Rough figures, taken from calculations and perturbed at random.

Within approximate r2SCAN+rVV10 with HSE06 band edges, the conduction band offset of PtSSe with respect to Mo₀.₂₅W₀.₇₅Se₂ for PtSSe on Mo0.25W0.75Se2 comes to -0.3 eV.
The conduction band offset of MoSSe with respect to Mo₀.₇₅W₀.₂₅Te₂ obtained with approximate r2SCAN+rVV10 with HSE06 band edges for monolayer MoSSe stacked on monolayer W₀.₂₅Mo₀.₇₅Te₂ is about -0.36 eV.
For the conduction band offset of WTe₂ with respect to Mo₀.₅W₀.₅Te₂ for monolayer WTe₂ stacked on monolayer W₀.₅Mo₀.₅Te₂, the approximate r2SCAN+rVV10 with HSE06 band edges value is about 0.34 eV.
Approximate r2SCAN+rVV10 with HSE06 band edges predicts the conduction band offset of SiH with respect to antimonene for SiH on antimonene to be 1.06 eV.
The conduction band offset of CH with respect to WSe₂ obtained with approximate r2SCAN+rVV10 with HSE06 band edges for CH on WSe2 is 2.77 eV.
Going by approximate r2SCAN+rVV10 with HSE06 band edges, the conduction band offset of antimonene with respect to ZnPS₃ for antimonene on ZnPS3 should be about -0.48 eV.
Method: approximate r2SCAN+rVV10 with HSE06 band edges; property: conduction band offset of Ca(OH)₂ with respect to PtSe₂; structure: monolayer Ca(OH)₂ stacked on monolayer PtSe₂; value: about 3.8 eV.
For monolayer HfNI stacked on monolayer GaS, we find the approximate r2SCAN+rVV10 with HSE06 band edges conduction band offset of HfNI with respect to GaS to be -0.24 eV.
According to approximate r2SCAN+rVV10 with HSE06 band edges, the conduction band offset of CdBr₂ with respect to MoSi₂N₄ for monolayer CdBr₂ stacked on monolayer MoSi₂N₄ equals 0.00 eV.
The approximate r2SCAN+rVV10 with HSE06 band edges functional places the conduction band offset of HfSe₂ with respect to PtTeSe for monolayer HfSe₂ stacked on monolayer PtTeSe at -0.3 eV.
For reference, the approximate r2SCAN+rVV10 with HSE06 band edges conduction band offset of Mo₀.₂₅W₀.₇₅Te₂ with respect to MoSTe for monolayer W₀.₇₅Mo₀.₂₅Te₂ stacked on monolayer MoSTe is about -0.43 eV.
